Estimates from a network trained on simulations for real and hypothetical materials (not simulated directly)

Task: estimate the ML-r²SCAN result for Mn1 Ru3 Ti4 (P4/mmm, no. 123).
Answer: bulk modulus 187 GPa

Q: What does ML-r2SCAN+rVV10 give for As3 Nb1 Sr2 (Cmcm, no. 63)?
A: The bulk modulus is 56 GPa.

Q: What does ML-r²SCAN give for In5 Mg1 Sc4 (P4/mmm, no. 123)?
A: The free-carrier plasma frequency is 3.75 eV.

Task: estimate the ML-r2SCAN with HSE06's shift result for a-Sn$_{0.38}$Zr$_{0.26}$Al$_{0.24}$W$_{0.12}$O$_{2}$ (remark: a learned potential made the glass; this method failed a lab check).
Answer: estimated optical band gap (Tauc) 4.01 eV

Task: estimate the ML-r²SCAN result for Cu1 F6 Sn1 (C2/c, no. 15) (at 300 K).
Answer: isotopically pure κ$_{ph}$ 3.15 W m⁻¹ K⁻¹

Task: estimate the ML-r2SCAN+rVV10 with HSE06 band edges result for Pm-3m YPt3(110) on Cmcm InVO4(112), fit 3 (remark: this method failed a lab check).
Answer: electron injection barrier 1.09 eV

Task: estimate the ML-r2SCAN with HSE06 band edges result for Ni3Si on 3C-SiC(001) (remark: this method failed a lab check).
Answer: electron injection barrier 0.64 eV

Q: What does ML-r²SCAN give for K1 Pb4 Pt1 (Immm, no. 71)?
A: The estimated band gap is 0.00 eV.

Task: estimate the ML-r2SCAN with HSE06 band edges result for a substitutional vanadium impurity at the germanium site in Ge2 Mo1 O13 Sr6 (Iba2, no. 45) (remark: further charges may be stable).
Answer: trap level E$_{t}$ − E$_{v}$ (0/−1) 3.71 eV

Q: What does ML-r²SCAN give for amorphous Hf51La43Sc6 oxide (remark: a learned potential made the glass)?
A: The static dielectric constant ε$_{0}$ is 22.0.

Q: What does ML-r2SCAN with HSE06's shift give for a-S$_{0.54}$Se$_{0.23}$Ge$_{0.12}$Sb$_{0.11}$ (remark: a learned potential made the glass; this method failed a lab check)?
A: The estimated optical band gap (Tauc) is 1.90 eV.

Q: What does ML-r²SCAN give for the K_Bi–Bi_K double antisite in Bi1 Cr4 K1 O14 (I4, no. 79) (charge: 0)?
A: The site-exchange energy for two neighboring atoms is 0.85 eV.

Task: estimate the ML-r2SCAN+rVV10 result for amorphous Al37Zr36Sr27 oxide (remark: a learned potential made the glass).
Answer: Young's modulus 99 GPa

Task: estimate the ML-r2SCAN+rVV10 result for Nb6Sn6IrPd (P4/nmm).
Answer: E$_{f}$ -0.24 eV per atom

Task: estimate the ML-r2SCAN+U result for Mg3 Nb1 O16 P4 (Pm, no. 6).
Answer: E$_{f}$ -2.71 eV per atom

Q: What does ML-r²SCAN give for Zr3ScAs2 (P-3m1)?
A: The bulk modulus is 113 GPa.

Q: What does ML-r2SCAN+U give for In1 Mo1 O6 Pt1 (P4$_{2}$nm, no. 102)?
A: The G is 84 GPa.

Task: estimate the ML-r²SCAN result for the Au3 Co1 Ni8 (11-20) surface (R3m, no. 160).
Answer: surface energy 1.73 J/m^2

Q: What does ML-r2SCAN+rVV10 give for C$_{13}$H$_{6}$F$_{5}$IO$_{2}$ (P-1, no. 2)?
A: The m$_{e}$* is 6.3 m_0.

Q: What does ML-r2SCAN+rVV10 give for Ag5 Au1 Mg6 Te1 (C2/m, no. 12)?
A: The free-carrier plasma frequency is 5.55 eV.

Q: What does ML-r2SCAN+rVV10 give for Fm-3m Rb2Se(111) on P4mm PbTiO3(100) (remark: this method failed a lab check)?
A: The ideal work of separation is 0.64 J/m^2.

Task: estimate the ML-r²SCAN result for the O18 Ra1 Ti5 Tl12 Zn1 (001) surface (Pnma, no. 62).
Answer: E$_{vac}$ − E$_{VBM}$ 4.91 eV

Q: What does ML-RPBE give for the (001) surface of LaZn3 (Pnma)?
A: The adsorption energy of atomic carbon at the GGA-RPBE level is 2.36 eV.

Q: What does ML-r2SCAN+U give for O12 P2 Si1 Ti1 W1 (P-1, no. 2)?
A: The G is 41.3 GPa.

Q: What does ML-r²SCAN give for SrY2Cu2Ge8 (P4/mmm)?
A: The resistivity ρ at 300 K is 40.1 uOhm cm.

Task: estimate the ML-r²SCAN result for the Bi1 Mg1 (100) surface (Fm-3m, no. 225).
Answer: H adsorption energy (r2SCAN) 0.22 eV

Q: What does ML-r2SCAN and r2SCAN+rVV10 give for Hf1 I16 Li4 Rb8 (Pm-3n, no. 223)?
A: The static dielectric constant is 7.5.

Task: estimate the ML-HSEsol result for magnesium selenide (P6$_{3}$/mmc, no. 194).
Answer: estimated band gap 2.94 eV

Q: What does ML-r2SCAN+rVV10 give for amorphous In56Zn38W6 oxide (remark: a learned potential made the glass)?
A: The mass density (ρ) is 6.59 g/cc.

Q: What does ML-PBEsol+U give for Mn7 O22 Sr8 (Cmce, no. 64)?
A: The static dielectric constant is 24.7.

Task: estimate the ML-GGA-PBEsol result for Bi2 Ru1 Se1 (P2$_{1}$/c, no. 14).
Answer: bulk modulus 60 GPa

Task: estimate the ML-HSE result for Ti7CN8 (P-1).
Answer: estimated band gap 0.24 eV